| Compound | Symmetry | Case | Functional | Remark | Result |
|---|---|---|---|---|---|
| BaxSr1−xZrO3 (x = 0.5)–KxAg1−xSbO3 (x = 0.5) heterointerface grown on BaSnO3(001) | - | - | an ML model of a dielectric-dependent hybrid+SOC | this method failed a lab check | barrier height for holes going from Ba0.5Sr0.5ZrO3 to K0.5Ag0.5SbO3 -0.81 eV |
| amorphous Sc0.7Si0.3Se1.65/GaN interface | - | - | ML-r²SCAN with hybrid band edges | a learned potential made the glass; this method failed a lab check | barrier height for electrons going from GaN to Sc0.7Si0.3Se1.65 1.33 eV |
| Hf3Ge2 in contact with diamond(001) | - | - | ML-r²SCAN | - | interfacial energy γ 3.58 J m⁻² |
| monoclinic CaHgMo2O8 | P21/c | - | ML-r²SCAN+rVV10 and HSE06 | - | total (electronic + ionic) dielectric constant 11.0 |
| orthorhombic ZnGaPS | Pmn21 | Li_{Zn} | an ML model of the study of a defect (r²SCAN, against HSE06's band edges, with one trapped carrier's self-interaction removed) | further charges may be stable | defect formation energy for a midgap Fermi level, minimized over the allowed atomic chemical potentials 0.00 eV |
| bilayer CaTiSe3 | - | - | ML-r²SCAN+rVV10 | this method failed a lab check | separation energy per unit area 0.329 J m⁻² |
| triclinic MgAl2InCu4 | P-1 | - | ML-r²SCAN | - | electron-phonon resistivity at 300 K 6.5 μΩ-cm |
| Nb2AlC on Cd2SeTe(001) | - | - | ML-r²SCAN with HSE06 band edges | this method failed a lab check | n-type Schottky barrier -0.08 eV |
| amorphous As28Ta12Se39Te21 | - | - | an ML model of a learned potential | - | mass per unit volume 4.93 g/cm3 |
| GaAs1−xSbx (x = 0.6875)–In0.25Ga0.75As0.25Sb0.75 heterointerface grown on GaAs(001) | - | - | ML-HSE06+SOC | this method failed a lab check | barrier height for electrons going from GaAs0.3125Sb0.6875 to In0.25Ga0.75As0.25Sb0.75 -0.18 eV |
| tetragonal nickel indium sulfide (NiIn2S4) | I-4 | Pm_{Ni} | ML-r²SCAN with HSE06 band edges | further charges may be stable; 4f levels left out | E(0/−) - E_VBM 2.01 eV |
| orthorhombic Sc3Ga5 | Cmcm | - | ML-DFT-LDA | - | shear modulus of elasticity 46.6 GPa |
| crystalline Ti3V on an amorphous HfO2 substrate | - | - | ML-r²SCAN | a learned potential made the glass; this method failed a lab check | Φm,eff 3.64 eV |
| Mg2Ge | Fm-3m | Tl on Mg's site, in the growth that favours it most | ML-r²SCAN with HSE06 band edges | further charges may be stable | energy of defect formation with the Fermi level at the gap centre 0.95 eV |
| TiSi3 on an amorphous Al2O3 substrate, interfacial oxygen 2 nm⁻² | - | - | ML-r²SCAN | a learned potential made the glass; this method failed a lab check | Φm,eff 4.21 eV |
| P21/m In6S7(001)/P63mc CuI(10-10) heterojunction | - | - | ML-r²SCAN+rVV10 with HSE06 band edges | - | barrier height for holes going from In6S7 to CuI -0.12 eV |
| WTe2SO12 | P-1 | - | ML-r²SCAN | - | predicted band-gap energy 2.23 eV |
| P42/mnm MgH2(100) on a Pnma NiSi(001) substrate | - | - | ML-r²SCAN+rVV10 | this method failed a lab check | work of separation per unit area 1.66 J m⁻² |
| Cs4Li2SiSb2Te2 | Cc | - | ML-r²SCAN+rVV10 | - | ΔHf -0.85 eV atom⁻¹ |
| monoclinic Nb4Ag12Te8Se7S | P21/c | - | ML-r²SCAN and r²SCAN+rVV10 | - | electronic dielectric constant 7.87 |
| trigonal TlHoHf2S6 | P-31m | - | ML-r²SCAN | - | bulk elastic modulus 27.7 GPa |
| Si1−xGex (x = 0.46875)–InxGa1−xP (x = 0.625) heterointerface grown on Ge(110) | - | - | ML-HSE06+SOC | this method failed a lab check | barrier height for electrons going from Si0.53125Ge0.46875 to In0.625Ga0.375P 0.21 eV |
| I41/amd ScVO4(101) on a Pnma CsPbBr3(010) substrate | - | - | ML-r²SCAN+rVV10 | this method failed a lab check | work of separation per unit area 0.67 J m⁻² |
| Ta2Si(101)–Ru(0001) interface | - | - | ML-r²SCAN+rVV10 | this method failed a lab check | interface separation energy 5.18 J m⁻² |